Learned estimates of DFT results for known or invented materials (not first-principles results):

We ran ML-r2SCAN meta-GGA on an isolated Ge solute atom in bcc Ta and found that its solution energy relative to the elemental solute is -0.56 eV. When La2O3 in Cmce is calculated with ML-HSE06 hybrid DFT, the heat of formation is -3.48 eV per atom. We ran ML-r²SCAN+rVV10 on a (102)-oriented LiAlSe2 surface in I-42d (from the bulk band edges) and found that its IP is 6.56 eV. We ran ML-r2SCAN meta-GGA on the neutral N vacancy in Sc3Ti8Nb3B2N16 in Pm (N-rich) and found that its formation energy E_f is 1.80 eV. When TiN(001) on Si-ended La2SiO5(010) (X1 oxyorthosilicate structure) is calculated with ML-r²SCAN+rVV10 (remark: this method failed a lab check), the W_sep is 1.02 J/m2. When an isolated Pt solute atom in body-centered cubic Mo is calculated with ML-r2SCAN meta-GGA, the solution energy relative to the elemental solute is 0.33 eV. We ran ML-r²SCAN+rVV10 on SrGa4(112) with a Fe2B(001) overlayer (remark: this method failed a lab check) and found that its W_sep is 2.74 J/m2. We ran ML-r2SCAN meta-GGA on cubic Laves phase PrPt2 and found that its room-temperature resistivity is 29.8 μΩ·cm. We ran ML-r2SCAN meta-GGA on a crystalline HfN/a-SiO2 gate stack (remark: a learned potential made the glass) and found that its W_sep (unrelaxed) is 0.72 J/m2. When Mo4V2O9 in P-3c1 is calculated with ML-r²SCAN+U (remark: without LO-TO splitting), the highest-frequency Γ mode without LO–TO splitting is 662 cm-1. We ran ML-r2SCAN meta-GGA on NiCuZn4 in C2/m and found that its plasma energy is 7.69 eV. We ran ML-r2SCAN meta-GGA on La3BiTe2 in Cmmm and found that its direction-averaged coefficient of linear thermal expansion (CLTE) at 300 K is 11.2 ppm/°C.